ML estimates (not first-principles results)

NiMn2Ti3(PO4)6 (R3, No. 146) by ML-r²SCAN+U → phonon free energy at 298 K 69 meV/atom
Ti2AlIn9Rh8 (P4mm) by ML-DFT (r2SCAN) → phonon free energy at 298 K -32 meV/atom
Ba6Ta3Al2GaN12 (Cc) by ML-DFT (r2SCAN) → phonon free energy at 298 K 20 meV/atom
CsNd2CuTe4 (Cmcm, No. 63) by ML-DFT (r2SCAN) → phonon free energy at 298 K -68 meV/atom
BaAl4Bi2O10 (P1, No. 1) by ML-DFT (r2SCAN) → phonon free energy at 298 K 42 meV/atom
BaFe4S4O19 (C2/c, No. 15) by ML-DFT (r2SCAN) → phonon free energy at 298 K 64 meV/atom
Mg6TiS8 (Cm) by ML-DFT (r2SCAN) → phonon free energy at 298 K 7 meV/atom
MgZnNiF6 (P312, No. 149) by ML-r²SCAN+U → phonon free energy at 298 K 25 meV/atom
Y9Hf3C4N8 (P-62c) by ML-DFT (r2SCAN) → phonon free energy at 298 K 30 meV/atom
MnGeOSe (P2_1/c, No. 14) by ML-DFT (r2SCAN) → phonon free energy at 298 K -14 meV/atom
SmCo(SeO3)2Cl (P-1, No. 2) by ML-r²SCAN+U → phonon free energy at 298 K 24 meV/atom
MnCdB8O14 (C2/c, No. 15) by ML-DFT (r2SCAN) → phonon free energy at 298 K 105 meV/atom
ZnMn3S4 (P-4m2) by ML-r²SCAN+rVV10 → phonon free energy at 298 K -9 meV/atom
Co21Se2B6 (Fm-3m, No. 225) by ML-DFT (r2SCAN) → phonon free energy at 298 K 18 meV/atom
BaCu2O2 (I41/amd) by ML-DFT (r2SCAN) → phonon free energy at 298 K -9 meV/atom
HfV3O9 (Cmc21) by ML-r²SCAN+U → phonon free energy at 298 K 43 meV/atom
Sr3CoN3 (P63/m) by ML-DFT (r2SCAN) → phonon free energy at 298 K 8 meV/atom
TaTiP (Pnma) by ML-DFT (r2SCAN) → phonon free energy at 298 K 10 meV/atom
K2TiO3 (Cmce, No. 64) by ML-DFT (r2SCAN) → phonon free energy at 298 K 13 meV/atom
Ba3AlVO6F2 (Cm) by ML-DFT (r2SCAN) → phonon free energy at 298 K 19 meV/atom
SrThI6 (P-31c, No. 163) by ML-r²SCAN+rVV10 → phonon free energy at 298 K -92 meV/atom
Mg2V2O7 (C2/m, No. 12) by ML-r²SCAN+U → phonon free energy at 298 K 50 meV/atom
alpha-K2Te2 by ML-r²SCAN+rVV10 → phonon free energy at 298 K -75 meV/atom
CaLaInFeO6 (Pc, No. 7) by ML-r²SCAN+U → phonon free energy at 298 K 25 meV/atom
Sc2Al2AsPN2 (P-1, No. 2) by ML-r²SCAN+rVV10 → phonon free energy at 298 K 35 meV/atom
BaSr2Sc2O6 (I4/mmm, No. 139) by ML-DFT (r2SCAN) → phonon free energy at 298 K 16 meV/atom
triclinic CaSi2O5 by ML-DFT (r2SCAN) → phonon free energy at 298 K 78 meV/atom
Y3O3TeCl (R3m) by ML-DFT (r2SCAN) → phonon free energy at 298 K 7 meV/atom
C3H5N13O2 (C2/c) by ML-r²SCAN+rVV10 → phonon free energy at 298 K 162 meV/atom
Pd3Hf7 (Im-3m, No. 229) by ML-DFT (r2SCAN) → phonon free energy at 298 K -53 meV/atom
MgMn3Te4 (P-4m2, No. 115) by ML-r²SCAN+rVV10 → phonon free energy at 298 K -47 meV/atom
CsNaPa2H4Cl16 (P-1, No. 2) by ML-r²SCAN+rVV10 → phonon free energy at 298 K -4 meV/atom